# Output of a DFT surrogate for materials that may not exist (not simulated directly)

ML-r²SCAN gives In3Rh3Nb2Mg (Cc, no. 9) a hole mass of 1.4 m_e. ML-HSE06 with spin-orbit coupling where it matters, averaged at 300 K, over all directions gives CuCaLi3N2 (P4/nbm, no. 125) a HSE06 mean hole effective mass mh* of 1.2 m_e. ML-r²SCAN predicts that Y3AsO6 (R-3, no. 148) has a hole mass of 3 m_e. ML-r²SCAN gives Be4Si2O7(OF)2·F2O (Imm2) a hole mass of 4 m_e. ML-r²SCAN gives Ca2LaTaO6 (R-3) a hole mass of 2.7 m_e. ML-r²SCAN+U gives Rb4Sr4Cr5N10O39 (P-1) a hole mass of 35 m_e. ML-r²SCAN gives HgPaCa3F12 (P-1, no. 2) a hole mass of 18 m_e. ML-r²SCAN predicts that Al2ZnSiN4 (Pmma, no. 51) has a hole mass of 1.3 m_e. ML-r²SCAN+rVV10 predicts that B4As3P (P-43m, no. 215) has a hole mass of 0.3 m_e. ML-r²SCAN+rVV10 predicts that C19H20UNO3 (P1, no. 1) has a hole mass of 22 m_e. ML-r²SCAN+U gives Mo4PuNa4O16 (I4_1/a, no. 88) a hole mass of 22 m_e. ML-r²SCAN+rVV10 gives Cd3H7C3SN5O4 (P-1) a hole mass of 4 m_e.